Values estimated by a neural network.

ML-r2SCAN+rVV10 run on P-6m2 TaN(10-11) on P-3m1 PtS2(0001) finished: shortest nearest-neighbor distance across the interface = 2.38 Å
ML-r2SCAN+rVV10 run on film of tetragonal AgGaSe₂ (110) on monoclinic As₂Te₃ (201) finished: shortest nearest-neighbor distance across the interface = 2.77 Å
ML-r2SCAN+rVV10 run on film of rhombohedral KDyS₂ (10-14) on cubic Ca₃BiN (110) finished: shortest nearest-neighbor distance across the interface = 2.38 Å
ML-r2SCAN+rVV10 run on Pm-3m TiRu(111) on Pnma GeSe(100), fit 2 finished: shortest nearest-neighbor distance across the interface = 2.41 Å
ML-r2SCAN+rVV10 run on film of tetragonal SrS₂ (112) on tetragonal AgGaSe₂ (101) finished: shortest nearest-neighbor distance across the interface = 2.31 Å
ML-r2SCAN+rVV10 run on Im-3m Li(110) on Pnnm RuAs2(010), fit 2 finished: shortest nearest-neighbor distance across the interface = 2.43 Å
ML-r2SCAN+rVV10 run on film of tetragonal CuBS₂ (110) on hexagonal MoTe₂ (0001) finished: shortest nearest-neighbor distance across the interface = 3.57 Å
ML-r2SCAN+rVV10 run on film of tetragonal MgSb₂O₆ (100) on cubic ZrO₂ (111) finished: shortest nearest-neighbor distance across the interface = 1.93 Å
ML-r2SCAN+rVV10 run on film of tetragonal SrNb₄O₆ (001) on orthorhombic RuAl₂ (111) finished: shortest nearest-neighbor distance across the interface = 1.92 Å
ML-r2SCAN+rVV10 run on film of cubic NbIr₃ (110) on cubic InP (100) finished: shortest nearest-neighbor distance across the interface = 2.30 Å
ML-r2SCAN+rVV10 run on film of TiSi₂ (111) [Fddd] on orthorhombic Sb₂Se₃ (100) finished: shortest nearest-neighbor distance across the interface = 2.33 Å
ML-r2SCAN+rVV10 run on film of tetragonal TiAlN₂ (001) [rock salt (100)] on cubic GeTe (100) finished: shortest nearest-neighbor distance across the interface = 2.76 Å
ML-r2SCAN+rVV10 run on film of trigonal CaI₂ (0001) on rhombohedral Sr₃P₂O₈ (0001) finished: shortest nearest-neighbor distance across the interface = 3.49 Å
ML-r2SCAN+rVV10 run on film of hexagonal Si₃N₄ (10-10) on trigonal CaMg₂N₂ (0001), fit 2 finished: shortest nearest-neighbor distance across the interface = 1.71 Å
ML-r2SCAN+rVV10 run on film of monoclinic LaNbO₄ (22-1) on cubic GaAs (110) finished: shortest nearest-neighbor distance across the interface = 1.93 Å
ML-r2SCAN+rVV10 run on P63/mmc Hf(10-11) on I-42m Ag2BaGeS4(001) finished: shortest nearest-neighbor distance across the interface = 2.48 Å
ML-r2SCAN+rVV10 run on film of cubic NbRuSb (110) on cubic BeTe (110) finished: shortest nearest-neighbor distance across the interface = 2.42 Å
ML-r2SCAN+rVV10 run on Pm-3m TmTl(100) on C2/c Ba2ZnO3(001) finished: shortest nearest-neighbor distance across the interface = 2.08 Å
ML-r2SCAN+rVV10 run on film of cubic Na (110) on tetragonal Bi₂O₂Se (112) finished: shortest nearest-neighbor distance across the interface = 2.27 Å
ML-r2SCAN+rVV10 run on film of cubic Ti₂C (111) on rhombohedral B₁₃C₂ (0001) finished: shortest nearest-neighbor distance across the interface = 2.02 Å
ML-r2SCAN+rVV10 run on film of tetragonal YVO₄ (100) on rhombohedral Sr₂NI (0001) finished: shortest nearest-neighbor distance across the interface = 3.11 Å
ML-r2SCAN+rVV10 run on film of orthorhombic ZrSi₂ (010) on tetragonal WSi₂ (101) finished: shortest nearest-neighbor distance across the interface = 2.44 Å
ML-r2SCAN+rVV10 run on Pnma PtGe(101) on Fd-3m C(110) finished: shortest nearest-neighbor distance across the interface = 2.02 Å
ML-r2SCAN+rVV10 run on P63/mcm Sc5Ge3(10-10) on I-42d AgInS2(110) finished: shortest nearest-neighbor distance across the interface = 2.47 Å
ML-r2SCAN+rVV10 run on film of hexagonal Hf₅Ge₃ (0001) on cubic PbSe (110) finished: shortest nearest-neighbor distance across the interface = 2.61 Å
ML-r2SCAN+rVV10 run on Pnma Sr2Ge(001) on Pn-3m Cu2O(111) finished: shortest nearest-neighbor distance across the interface = 2.28 Å
ML-r2SCAN+rVV10 run on film of cubic ZnSe (110) on trigonal Cs₂PtC₂ (10-10) finished: shortest nearest-neighbor distance across the interface = 3.60 Å
ML-r2SCAN+rVV10 run on film of tetragonal SmSF (001) on cubic BaS (100) finished: shortest nearest-neighbor distance across the interface = 3.16 Å
ML-r2SCAN+rVV10 run on film of hexagonal TaSi₂ (10-10) on cubic Dy₂O₃ (110) finished: shortest nearest-neighbor distance across the interface = 1.82 Å
ML-r2SCAN+rVV10 run on film of cubic HfB₁₂ (111) on tetragonal InGaSb₂ (100) [zincblende (110)] finished: shortest nearest-neighbor distance across the interface = 2.21 Å
ML-r2SCAN+rVV10 run on Pnma GeS(001) on Cmc21 Y3GaO6(110) finished: shortest nearest-neighbor distance across the interface = 1.88 Å
ML-r2SCAN+rVV10 run on film of tetragonal Y₂BiO₂ (001) on cubic MgO (100) finished: shortest nearest-neighbor distance across the interface = 2.73 Å